Surrogate-model predictions

ML-estimated r2SCAN+rVV10 predicts that the orthorhombic Cu2GeTe3(010)/hexagonal Cr2AlC(0001) interface has a work of separation of 2.54 J/m². ML-estimated r2SCAN+rVV10 gives the AlB2-type YSi2(10-11)/orthorhombic Sr2Si(001) interface (remark: this method failed a lab check: work of separation) a work of separation of 1.16 J/m². ML-estimated r2SCAN+rVV10 gives the hexagonal NbN(10-10)/cubic ThN(111) interface a work of separation of 3.39 J/m². ML-estimated r2SCAN+rVV10 gives the W-terminated CuAl2-structured W2B(001)/Ce(001) interface (remark: this method has passed no lab check, and failed one on pairs that react) a work of separation of 3.93 J/m². ML-estimated r2SCAN+rVV10 gives the rhombohedral MoS2(0001)/ilmenite-type CaSnO3(10-14) interface a work of separation of 0.43 J/m². ML-estimated r2SCAN+rVV10 gives the orthorhombic CaBr2(110)/columbite CaNb2O6(100) interface a work of separation of 0.28 J/m². ML-estimated r2SCAN+rVV10 predicts that the cubic MgAg(111)/trigonal CaZn2As2(10-11) interface (remark: this method failed a lab check: work of separation) has a work of separation of 1.14 J/m². ML-estimated r2SCAN+rVV10 gives I-43d Cu15Si4(110) on Fd-3m MgCu2(110) a work of separation of 3.34 J/m².